At the ML-DFT (r2SCAN) level, glassy Co–Se–S (19 at.% Co, 72 at.% Se and 9 at.% S) (remark: a learned potential made the glass) shows a static relative permittivity of 10.7. According to ML-DFT (r2SCAN), melt-quenched amorphous Fe–Co–Si–B (46 at.% Fe, 20 at.% Co, 15 at.% Si and 19 at.% B) (remark: a learned potential made the glass) has a mass density ρ_m of 7.03 g/cc.